Machine-learning estimates for known or invented materials (not calculations):

1. amorphous SiO2/HfO2 with an oxide layer of 75% Ta and 25% Hg: ML-r²SCAN (remark: a learned potential made the glass; this method failed a lab check; the HfO2 is largely crystalline) threshold shift -0.520 V
2. amorphous SiO2/HfO2 with an oxide layer of Th, at 3.6×10¹⁴ cations/cm²: ML-r²SCAN (remark: a learned potential made the glass; this method failed a lab check; the HfO2 is largely crystalline) threshold shift -0.413 V
3. amorphous SiO2/HfO2 with an oxide layer of Sc: ML-r²SCAN (remark: a learned potential made the glass; this method failed a lab check; the HfO2 is largely crystalline) threshold shift -0.118 V
4. amorphous SiO2/HfO2 with an oxide layer of 75% Nb and 25% Ti: ML-r²SCAN (remark: a learned potential made the glass; this method failed a lab check; the HfO2 is largely crystalline) threshold shift -0.198 V
5. amorphous SiO2/HfO2 stack with an oxide layer whose cations are 75% scandium and 25% barium: ML-r²SCAN (remark: a learned potential made the glass; this method failed a lab check; the HfO2 is largely crystalline) threshold shift -0.560 V
6. amorphous SiO2/HfO2 stack with an oxide layer whose cations are 75% lithium and 25% aluminum: ML-r²SCAN (remark: a learned potential made the glass; this method failed a lab check; the HfO2 is largely crystalline) threshold shift -0.674 V
7. stack with Rb oxide between amorphous SiO2 and amorphous HfO2: ML-r²SCAN (remark: a learned potential made the glass; this method failed a lab check; the HfO2 is largely crystalline) threshold shift -2.192 V
8. amorphous SiO2/HfO2 stack with an oxide layer whose cations are 50% barium and 50% rubidium: ML-r²SCAN (remark: a learned potential made the glass; this method failed a lab check; the HfO2 is largely crystalline) threshold shift -1.798 V
9. amorphous SiO2/HfO2 with an oxide layer of B, at 10.9×10¹⁴ cations/cm²: ML-r²SCAN (remark: a learned potential made the glass; this method failed a lab check; the HfO2 is largely crystalline) threshold shift -0.140 V
10. amorphous SiO2/HfO2 stack with an oxide layer whose cations are 75% protactinium and 25% titanium: ML-r²SCAN (remark: a learned potential made the glass; this method failed a lab check; the HfO2 is largely crystalline) threshold shift -0.179 V
11. amorphous SiO2/HfO2 with an oxide layer of 75% Ti and 25% La: ML-r²SCAN (remark: a learned potential made the glass; this method failed a lab check; the HfO2 is largely crystalline) threshold shift -0.219 V
12. amorphous SiO2/HfO2 with an oxide layer of 50% Dy and 50% Y, at 3.6×10¹⁴ cations/cm²: ML-r²SCAN (remark: a learned potential made the glass; this method failed a lab check; the HfO2 is largely crystalline) threshold shift -0.390 V
13. amorphous SiO2/HfO2 stack with an oxide layer whose cations are 50% strontium and 50% uranium: ML-r²SCAN (remark: a learned potential made the glass; this method failed a lab check; the HfO2 is largely crystalline) threshold shift -0.481 V
14. a-SiO2/a-HfO2 interface with Ta–Ce oxide interlayer (cation ratio 50:50, total cation dose 10.9×10¹⁴ cm⁻²): ML-r²SCAN (remark: a learned potential made the glass; this method failed a lab check; the HfO2 is largely crystalline) threshold shift -0.434 V
15. amorphous SiO2/HfO2 with an oxide layer of 75% Sr and 25% Tl: ML-r²SCAN (remark: a learned potential made the glass; this method failed a lab check; the HfO2 is largely crystalline) threshold shift -1.190 V
16. amorphous SiO2/HfO2 stack with an oxide layer whose cations are 75% gallium and 25% thallium: ML-r²SCAN (remark: a learned potential made the glass; this method failed a lab check; the HfO2 is largely crystalline) threshold shift -0.350 V